Estimated by a model fitted to DFT

| crystal | functional | remark | work of separation [J/m²] |
|---|---|---|---|
| perovskite Ti₃AlC(100)/orthorhombic KAs(001) | ML-estimated r²SCAN+rVV10 | this method failed a lab check: work of separation | 0.8 |
| Pm-3m Ti3AlC(111) on Fm-3m VN(100) | ML-estimated r²SCAN+rVV10 | - | 3.4 |
| tetragonal VNi₃(001)/fcc Pt(111) | ML-estimated r²SCAN+rVV10 | - | 5.8 |
| Pm-3m TiRe(110) on R-3m RbPrSe2(10-14) | ML-estimated r²SCAN+rVV10 | this method failed a lab check: work of separation | 1.6 |
| fcc Au(100)/cubic RbMnF₃(100) | ML-estimated r²SCAN+rVV10 | this method failed a lab check: work of separation | 0.7 |
| Cmcm YSi(111) on Pnma LaScO3(001) | ML-estimated r²SCAN+rVV10 | this method failed a lab check: work of separation | 1.8 |
| cubic TbHg(111)/cubic LaB₆(111) | ML-estimated r²SCAN+rVV10 | - | 2.2 |
| trigonal Sc₂C(0001)/tetragonal WSi₂(001) | ML-estimated r²SCAN+rVV10 | - | 3.7 |
| cubic CaTe(100)/tetragonal SnO₂(100) | ML-estimated r²SCAN+rVV10 | - | 0.6 |
| Fm-3m K2Te(110) on Fm-3m RbBr(100) | ML-estimated r²SCAN+rVV10 | - | 0.2 |
| cubic MnS(100)/rhombohedral Sb₂Te₃(0001) | ML-estimated r²SCAN+rVV10 | - | 0.4 |
| Pnma Ni2Si(100) on Pnma HfSi(001) | ML-estimated r²SCAN+rVV10 | - | 4.2 |
| orthorhombic YAlO₃(100)/cubic TbNiSb(110) | ML-estimated r²SCAN+rVV10 | - | 1.5 |
| hexagonal LaGa₂(0001)/cubic LaAlO₃(110) | ML-estimated r²SCAN+rVV10 | this method failed a lab check: work of separation | 1.4 |
| Pm-3n Nb3Ge(100) on I41md TaAs(001) | ML-estimated r²SCAN+rVV10 | - | 4.3 |
| hexagonal Ru₇B₃(0001)/pyrochlore Bi₂Ir₂O₇(111) | ML-estimated r²SCAN+rVV10 | - | 3.3 |
| WC-type ZrTe(101̄1)/trigonal TiTe₂(0001) | ML-estimated r²SCAN+rVV10 | - | 1.3 |
| β-Mn-type Mo₃Al₂C(100)/tetragonal Zr₂Si(001) | ML-estimated r²SCAN+rVV10 | - | 4.9 |
| cubic LuPd(100)/tetragonal Ta₄N₅(100) | ML-estimated r²SCAN+rVV10 | - | 3.5 |
| Fm-3m YSe(100) on P-3m1 Ta2C(0001) | ML-estimated r²SCAN+rVV10 | - | 2.1 |
| δ-NbN(100)/hexagonal MoTe₂(0001) | ML-estimated r²SCAN+rVV10 | this method failed a lab check: work of separation | 0.9 |
| Fm-3m Co(111) on Fm-3m SrO(100) | ML-estimated r²SCAN+rVV10 | this method failed a lab check: work of separation | 0.9 |
| 4H-CdBr₂(0001) [4H polytype]/cubic ZnS(111)A | ML-estimated r²SCAN+rVV10 | - | 0.2 |
| Fm-3m Cu(110) on Fm-3m HgPo(110) | ML-estimated r²SCAN+rVV10 | - | 2.2 |
| hexagonal Zn(0001)/monoclinic MgV₂O₆(001) | ML-estimated r²SCAN+rVV10 | this method failed a lab check: work of separation | 0.5 |
| tetragonal TiAl(101)/rhombohedral RbPrSe₂(0001) | ML-estimated r²SCAN+rVV10 | this method failed a lab check: work of separation | 0.4 |
| cubic Cs₂PbCl₆(111)/cubic Si(111) | ML-estimated r²SCAN+rVV10 | - | 1.9 |
| monoclinic Pt₃Si(101̄)/perovskite KMgH₃(110) | ML-estimated r²SCAN+rVV10 | this method failed a lab check: work of separation | 1.5 |
| CsCl-type TlCl(100)/hexagonal ZnO(101̄0) | ML-estimated r²SCAN+rVV10 | - | 0.5 |
| cubic HoTl(110)/fcc Ni(111) | ML-estimated r²SCAN+rVV10 | - | 3.2 |
| bcc Cr(110)/orthorhombic TiSi(110) | ML-estimated r²SCAN+rVV10 | - | 3.3 |
| pyrochlore Gd₂Ti₂O₇(110)/cubic TlBr(110) | ML-estimated r²SCAN+rVV10 | - | 0.5 |